Surrogate-model predictions

niobium disilicide (10-10)/scandium(III) telluride (001) / estimated r2SCAN+rVV10 (remark: this method failed a lab check: work of separation) / work of separation 1.35 J/m²
scandium trialuminide (110)/aluminum arsenide (100) / estimated r2SCAN+rVV10 (remark: this method failed a lab check: work of separation) / work of separation 1.95 J/m²
AlInAs<sub>2</sub>(001) [zincblende (100)]/Sr<sub>2</sub>Sn(001) / estimated r2SCAN+rVV10 / work of separation 1.27 J/m²
α-W(110)/PrSF(001) / estimated r2SCAN+rVV10 (remark: this method failed a lab check: work of separation) / work of separation 1.91 J/m²
Ni<sub>3</sub>Sn<sub>4</sub>(100)/ScPt<sub>3</sub>(100) / estimated r2SCAN+rVV10 / work of separation 3.47 J/m²
tungsten carbide (10-10)/BaMg<sub>2</sub>Sb<sub>2</sub>(0001) / estimated r2SCAN+rVV10 (remark: this method failed a lab check: work of separation) / work of separation 1.37 J/m²
neodymium(0001)/4H silicon carbide (0001)A / estimated r2SCAN+rVV10 (remark: this method failed a lab check: work of separation) / work of separation 4.17 J/m²
scandium oxysulfide (0001)/terbium vanadate (100) / estimated r2SCAN+rVV10 / work of separation 1.13 J/m²
bismuth(0001)/Ho<sub>2</sub>O<sub>2</sub>Se(0001) / estimated r2SCAN+rVV10 (remark: this method failed a lab check: work of separation) / work of separation 0.33 J/m²
ScNiSb(110)/zirconium triselenide (001) / estimated r2SCAN+rVV10 / work of separation 1.09 J/m²
NbPd<sub>3</sub>(112)/KLaTe<sub>2</sub>(10-11) / estimated r2SCAN+rVV10 (remark: this method failed a lab check: work of separation) / work of separation 1.23 J/m²
I-42d ZnSnP2(101) on Pna21 MgGeN2(010) / estimated r2SCAN+rVV10 / work of separation 1.12 J/m²
Fm-3m Au(100) on Fm-3m CsF(110) / estimated r2SCAN+rVV10 (remark: this method failed a lab check: work of separation) / work of separation 0.41 J/m²
titanium carbide (100)/cesium bromide (110) / estimated r2SCAN+rVV10 (remark: this method failed a lab check: work of separation) / work of separation 0.32 J/m²
actinium(110)/Hf<sub>3</sub>AlN(001) / estimated r2SCAN+rVV10 / work of separation 2.19 J/m²
hexagonal niobium nitride (10-10)/iron(II,III) oxide (110) / estimated r2SCAN+rVV10 / work of separation 1.87 J/m²
PrMg<sub>2</sub>(111)/cubic zirconia(111) / estimated r2SCAN+rVV10 (remark: this method failed a lab check: work of separation) / work of separation 1.34 J/m²
Ta-terminated tantalum nitride (10−12) (tungsten carbide structure) covered by sodium(110) / estimated r2SCAN+rVV10 (remark: this method has passed no lab check, and failed one on pairs that react) / work of separation 1.45 J/m²
Fd-3m LaMg2(111) on R-3m PtCoO2(01-12) / estimated r2SCAN+rVV10 / work of separation 3.24 J/m²
tin(110)/manganese bismuth (10-10) / estimated r2SCAN+rVV10 / work of separation 1.13 J/m²
zirconium disilicide (010)/FeNi<sub>3</sub>(111) / estimated r2SCAN+rVV10 / work of separation 4.64 J/m²
hexagonal niobium nitride (10-10)/PrMg<sub>2</sub>(111) / estimated r2SCAN+rVV10 / work of separation 2.63 J/m²
cesium(100)/α-W(100) / estimated r2SCAN+rVV10 / work of separation 0.85 J/m²
scandium trialuminide (111)/YAg(111) / estimated r2SCAN+rVV10 / work of separation 2.24 J/m²